Values estimated by a neural network for known or invented materials (not first-principles results):

Formula; Symmetry; Functional; Remark; Highest phonon wavenumber at q = 0 (without LO–TO splitting) [cm⁻¹]
monoclinic Al₂Hf₄KLiO₁₂; C2/m; ML-r2SCAN+U; without LO-TO splitting; 864
Ba3GaTe7AuS; Imm2; ML-r2SCAN; without LO-TO splitting; 299
hexagonal CCsFMgO₃; P6̄2m; ML-r2SCAN; without LO-TO splitting; 1484
monoclinic CoGaS₅Ta; P2₁; ML-r2SCAN+rVV10; without LO-TO splitting; 424
orthorhombic Ca₃OSi; Imma; ML-r2SCAN+rVV10; without LO-TO splitting; 426
triclinic C₂₈H₃₄; P1̄; ML-r2SCAN; without LO-TO splitting; 3264
orthorhombic Po₃SZn₄; C222; ML-r2SCAN+rVV10; without LO-TO splitting; 281
cubic Cl₄CoKTl; I4₁32; ML-r2SCAN+U; without LO-TO splitting; 308
monoclinic CdGa₂Se₃; C2/m; ML-HSE06+D3; without LO-TO splitting; 297
orthorhombic InO₁₂Rh₆Sc; Cmc2₁; ML-r2SCANh; without LO-TO splitting; 683
monoclinic O₈P₂PtZr; P2₁/m; ML-r2SCAN; without LO-TO splitting; 1242
trigonal FeKNa₂Nb₂O₈; P3̄; ML-r2SCAN+U; without LO-TO splitting; 922
monoclinic Cu₂Hf₂O₅; C2/m; ML-r2SCAN; without LO-TO splitting; 774
weberite O₇Pb₂Sb₂; Ima2; ML-r2SCAN; without LO-TO splitting; 771
rhombohedral Al₄O₁₂Pb₃Sr₃; R3̄; ML-HSE06; without LO-TO splitting; 920
YSi3N5; P212121; ML-r2SCAN; without LO-TO splitting; 1163
monoclinic HfO₈P₂Sr; C2/c; ML-r2SCAN; without LO-TO splitting; 1198
tetragonal Fe₂O₅P; I4₁/amd; ML-r2SCAN+U; without LO-TO splitting; 1050
Li5MnO4; P-1; ML-r2SCAN+U; without LO-TO splitting; 677
monoclinic Cr₂Li₃Na₃O₈; Cc; ML-r2SCAN+U; without LO-TO splitting; 895
KBa3Mg3Cu2P5; P-1; ML-HSEsol; without LO-TO splitting; 367
orthorhombic CsH₄KN₂; Pnma; ML-r2SCAN+rVV10; without LO-TO splitting; 3507
triclinic NdO₆Sc₂Y; P1̄; ML-r2SCAN; without LO-TO splitting; 669
trigonal InO₆SbTi; P3̄1c; ML-r2SCAN; without LO-TO splitting; 724